Estimated by a model fitted to DFT

HfZrO4 (space group Pc), Be_Hf-Ga_Zr pair, an ordered alloy
functional: ML-estimated HSE06
fixed-charge binding energy (q = 0): 1.14 eV

4H-SiC (space group P63mc), complex of a Li interstitial and an O atom at an interstitial site
functional: ML-estimated HSE06
fixed-charge binding energy for Li_i(+1) + O_i(0) → Li_i–O_i(+1): 1.06 eV

α-quartz SiO2, nearest-neighbor pair of an oxygen vacancy and substitutional tin on the silicon sublattice
functional: estimated HSE06
Fermi-level-dependent binding energy at mid-gap: 1.89 eV

wurtzite GaN (space group P63mc), complex of B at a Ga site and B in place of one Ga atom
functional: ML-predicted HSE06
binding energy in the neutral charge state: -0.05 eV

monoclinic HfO2 (space group P21/c), In_Hf-V_Hf complex
functional: surrogate HSE06
complex binding energy for total charge -3: 0.08 eV

α-Al2O3, complex of a C_Al substitution and a Cr interstitial
functional: surrogate HSE06
fixed-charge binding energy (q = +2): 1.41 eV

monoclinic ZrO2 (space group P21/c), Ba_Zr-H_i pair
functional: ML-estimated HSE06
binding energy in the neutral charge state: 3.84 eV